Machine-learning estimates (not simulated directly):

Calculations on an isolated Ga impurity in face-centered cubic Ag with ML-r²SCAN yield a ΔH_sol (elemental solute reference) of -0.03 eV.
With ML-r2SCAN+rVV10, we obtain for K₅AuO₂Br₂ (Pbam, no. 55) an estimated energy band gap of 2.43 eV.
Calculations on O migration by the vacancy mechanism in Mg7ZnO8 (P4/mmm) (charge: -2, path: the easiest) with ML-r2SCAN+U on a learned potential's paths yield an activation barrier for hopping of 2.23 eV.
Calculations on Ca3Al2P4 (Pnnm) with ML-r²SCAN yield an average linear thermal expansion coefficient at 300 K of 11.3 10⁻⁶/K.
With ML-r²SCAN, we obtain for Sc₂HfFe₉ (R-3m, no. 166) a plasma energy ħω_p of 3.22 eV.
With ML-r²SCAN, we obtain for Cs₈Gd₂Pd₃Se₄S₆ (Immm, no. 71) an optical dielectric constant calculated with r2SCAN of 5.30.
Calculations on CsNa₂BiSe₃ (P2₁3, no. 198) with ML-HSE yield an estimated energy band gap of 2.77 eV.
With ML-r²SCAN, we obtain for the (001) face of NaSr₂In₇ (C222, no. 21) a surface energy σ of 0.58 J/m2.
Calculations on V_Li migration in CaYLiTe₂O (Cmcm, no. 63) (ion charge: 1, path: the easiest) with ML-HSE06 on a learned potential's paths yield an activation barrier for hopping of 0.61 eV.
With ML-r2SCAN+rVV10 with HSE06 band edges, we obtain for the InN(10-10) [P6₃mc]/Al₄C₃(0001) [R-3m] heterojunction an Ev(film) - Ev(substrate) of -0.57 eV.
With ML-r2SCAN+rVV10 with HSE06 band edges, we obtain for monolayer WSe₂ supported on Ag(100) (remark: this method failed a lab check) a barrier height ΦBn of 0.59 eV.
With ML-HSE06 with spin–orbit coupling, we obtain for ZnSe/Zn0.875Mg0.125Se on ZnSe(001) (remark: this method failed a lab check) an Ec(second layer) - Ec(first layer) of 0.01 eV.